Estimated by a model fitted to DFT

| Compound | Functional | Remark | Result |
|---|---|---|---|
| Fm-3m KBr(100) on F-43m CdTe(100) | ML-estimated r2SCAN+rVV10 | - | work of interfacial separation 0.31 J m⁻² |
| Pm-3n Nb3Sn(111) on Fm-3m Rh(100) | ML-estimated r2SCAN+rVV10 | - | work of interfacial separation 5 J m⁻² |
| hexagonal MoS2(0001) covered by Ba2PCl(01-12) | ML-estimated r2SCAN+rVV10 | - | work of interfacial separation 0.41 J m⁻² |
| Hf3Ge2(100) covered by HfSi(210) | ML-estimated r2SCAN+rVV10 | - | work of interfacial separation 2.85 J m⁻² |
| SnSe(010) (Cmcm) covered by HfS2(0001) | ML-estimated r2SCAN+rVV10 | - | work of interfacial separation 0.4 J m⁻² |
| interface between In(101) and MgO(001) | ML-estimated r2SCAN+rVV10 | this method failed a lab check: a work of adhesion's change between two substrates | work of separation (WoS) 0.4 J m⁻² |
| Nb5Si3(101) covered by MoN(11-20) | ML-estimated r2SCAN+rVV10 | - | work of interfacial separation 4.41 J m⁻² |
| Bi2O2Se(101) covered by GeS(100) | ML-estimated r2SCAN+rVV10 | - | work of interfacial separation 0.37 J m⁻² |
| YPt3(100) covered by CoGe2(110) | ML-estimated r2SCAN+rVV10 | - | work of interfacial separation 3.94 J m⁻² |
| MoSe2(0001) covered by ZnO(11-20) | ML-estimated r2SCAN+rVV10 | - | work of interfacial separation 0.45 J m⁻² |
| interface between CuZn(110) and ZnAl2O4(001) | ML-estimated r2SCAN+rVV10 | this method failed a lab check: a work of adhesion's change between two substrates | work of separation (WoS) 0.88 J m⁻² |
| LiZnN(110) covered by MgCu2(110) | ML-estimated r2SCAN+rVV10 | this method failed a lab check: work of separation | work of interfacial separation 2.23 J m⁻² |
| ThNi2(10-10) covered by Ta2C(0001) | ML-estimated r2SCAN+rVV10 | - | work of interfacial separation 5.18 J m⁻² |
| HfSiO4(110) covered by tetragonal BaTiO3(210) | ML-estimated r2SCAN+rVV10 | - | work of interfacial separation 1.29 J m⁻² |
| KZnF3(110) covered by ZnSnAs2(110) | ML-estimated r2SCAN+rVV10 | - | work of interfacial separation 0.72 J m⁻² |
| PrCd(100) covered by YB12(100) | ML-estimated r2SCAN+rVV10 | - | work of interfacial separation 3.28 J m⁻² |
| V3Sb(100) covered by YbHg(110) | ML-estimated r2SCAN+rVV10 | - | work of interfacial separation 2.21 J m⁻² |
| CaAg(010) covered by Cu3Ge(100) | ML-estimated r2SCAN+rVV10 | - | work of interfacial separation 1.76 J m⁻² |
| c-BN(100) covered by ZrSi(010) | ML-estimated r2SCAN+rVV10 | this method failed a lab check: work of separation | work of interfacial separation 2.64 J m⁻² |
| Pm-3m ScPt(110) on Cmcm BaZnOS(110) | ML-estimated r2SCAN+rVV10 | this method failed a lab check: work of separation | work of interfacial separation 2.03 J m⁻² |
| I4/mcm CoSn2(110) on Cmce Ba2PdF6(100) | ML-estimated r2SCAN+rVV10 | this method failed a lab check: work of separation | work of interfacial separation 0.65 J m⁻² |
| YRh2(110) covered by Cd(0001) | ML-estimated r2SCAN+rVV10 | - | work of interfacial separation 2.54 J m⁻² |
| LuS(100) covered by CoSi2(111) | ML-estimated r2SCAN+rVV10 | - | work of interfacial separation 1.98 J m⁻² |
| ZnSiAs2(100) covered by AlAs(100) | ML-estimated r2SCAN+rVV10 | - | work of interfacial separation 1.92 J m⁻² |